1. rhombohedral Ti8C5(0001)/hexagonal MoS2(0001) contact: ML-r2SCAN+rVV10 with HSE06 band edges (remark: this method failed a lab check) ΦBp 0.83 eV
2. NiSc3S6 [No. 163]: ML-r²SCAN width of the largest phonon bandgap 4 cm⁻¹
3. Al3Gd5O12 [I212121]: ML-r2SCAN and HSE06 electronic dipole polarizability 28.2 Å³ per formula unit
4. amorphous Cu56Mo44: ML-r²SCAN (remark: a learned potential made the glass) bond length (mean) 2.697 Å
5. ScV3O9 [No. 15]: ML-r2SCAN+U bulk modulus 28 GPa
6. RbBiZnTe3 [No. 10]: ML-r2SCAN+rVV10 shifted to the HSE06 gap RI at 589 nm 4.03
7. BaMgNi2Te4 [No. 71]: ML-r2SCAN+rVV10 volume per atom 27.0 Å³/atom
8. lithium hexafluoromanganate(IV) [No. 12]: ML-r2SCAN+U energy offset of the next same-spin conduction band 0.09 eV
9. HfMg3 [P42/nmc]: ML-r²SCAN transverse acoustic velocity 2.71 km/s
10. La2Pd3InSn4 [No. 115]: ML-r²SCAN electrical resistivity times electron MFP 20.7 ×10⁻¹⁶ Ω m²
11. ScNi3Ga8 [Ima2]: ML-r²SCAN reflectivity (550 nm) 57.2 %
12. Sr4Er6Cu10Po2Pd25 [No. 156]: ML-r²SCAN N(EF) 0.315 per eV per atom